Fe2WMo (Fm-3m); ML-DFT-r2SCAN; imaginary part of the interband dielectric function at 1.5 eV 34.0
Pd₁₂CoFeV₂ (P4/mmm, #123); ML-DFT-r2SCAN; reflectance at 650 nm 69.1 %